trigonal SrLuAgTe2Se (P312) by ML-r²SCAN+rVV10 -> mean phonon frequency 101 cm-1
orthorhombic rhenium dioxide trifluoride (ReO2F3) (Cmce) by ML-r²SCAN+rVV10 -> estimated least direct gap 3.99 eV